Machine-learning estimates, not calculations

According to estimated r2SCAN+rVV10, KTbS₂(10-14) [R-3m] on B₆As(10-11) [R-3m] has a work per unit area to separate the interface into two free surfaces of 0.98 J/m^2.

According to estimated r2SCAN+rVV10, ZrPtGe(001) [Pnma] on MgF₂(110) [P4₂/mnm] (remark: this method failed a lab check: work of separation) has a work per unit area to separate the interface into two free surfaces of 1.03 J/m^2.

At the estimated r2SCAN+rVV10 level, TiGe₂(111) [Fddd] on Nb₂Se(001) [C2/m] shows a work per unit area to separate the interface into two free surfaces of 1.01 J/m^2.

At the estimated r2SCAN+rVV10 level, Pm-3m LaCd(100) on P63/mmc Co(10-10) shows a work per unit area to separate the interface into two free surfaces of 3.55 J/m^2.

According to estimated r2SCAN+rVV10, AlInP₂(100) [P-4m2] [zincblende (110)] on CaSnO₃(10-14) [R-3] has a work per unit area to separate the interface into two free surfaces of 1.94 J/m^2.

According to estimated r2SCAN+rVV10, NdMg₂(111) [Fd-3m] on DyCl₃(001) [Cmcm] (remark: this method failed a lab check: work of separation) has a work per unit area to separate the interface into two free surfaces of 1.15 J/m^2.

At the estimated r2SCAN+rVV10 level, Pm-3m NdCd(110) on R-3m TlBiTe2(10-14) (remark: this method failed a lab check: work of separation) shows a work per unit area to separate the interface into two free surfaces of 1.51 J/m^2.

At the estimated r2SCAN+rVV10 level, PaAs(100) [Fm-3m] on Y₂C₃(110) [I-43d] shows a work per unit area to separate the interface into two free surfaces of 1.77 J/m^2.